Estimates from a network trained on simulations for possibly hypothetical materials:

Task: estimate the ML-r2SCAN result for N5 Sc3 Ti3 (#11) (remark: without LO-TO splitting).
Answer: highest optical phonon frequency at Γ 634 cm⁻¹

Q: What does an ML model of a dielectric-dependent hybrid + SOC give for the β-AlGaO3/β-Al0.5In0.25Ga1.25O3 interface, (−201) orientation, at the in-plane lattice constant of β-Al0.75Ga1.25O3 (remark: this method failed a lab check)?
A: The valence-band offset (β-AlGaO3 minus β-Al0.5In0.25Ga1.25O3) is -0.41 eV.

Task: estimate the ML-r2SCAN result for amorphous Al79As15Ti6 oxide (remark: a learned potential made the glass).
Answer: predicted bandgap with tail states 3.38 eV

Q: What does ML-HSE06+D3 give for Gd2 Hg1 S4 (#122)?
A: The formation enthalpy is -1.65 eV per atom.

Q: What does ML-r²SCAN+rVV10 give for hafnium monosilicide (110)/LaMg3(100) (remark: this method failed a lab check)?
A: The interfacial work of separation is 2.23 J m-2.

Task: estimate the ML-r²SCAN with hybrid band edges result for the Nb0.9Ho0.1O1.75N0.44/4H-SiC interface (remark: a learned potential made the glass; this method failed a lab check; 4f levels left out).
Answer: conduction-band offset (Nb0.9Ho0.1O1.75N0.44 minus 4H-SiC) -0.64 eV

Q: What does ML-r2SCAN give for the (102) surface of Sc3Ir2Pd (P4/mmm)?
A: The electron work function is 3.70 eV.

Q: What does ML-r2SCAN give for Rh1 Si3 Zr2 (#194)?
A: The formation enthalpy is -0.93 eV per atom.

Task: estimate the ML-r²SCAN+U result for N2 O3 Zr3(001) (#8).
Answer: ionization potential (IP) 5.99 eV

Q: What does ML-r2SCAN give for Ba1 Bi1 Cl1 O2 (#63) (remark: without LO-TO splitting)?
A: The highest optical phonon frequency at Γ is 556 cm⁻¹.

Q: What does ML-r²SCAN+rVV10 give for the (100) surface of C14H16 (P-1)?
A: The ionization potential (IP) is 4.90 eV.

Q: What does ML-r²SCAN+rVV10 with HSE06 band edges give for a CuAl(11-2) contact to tetragonal hafnium oxide (101) (remark: this method failed a lab check)?
A: The n-type Schottky barrier height is 1.74 eV.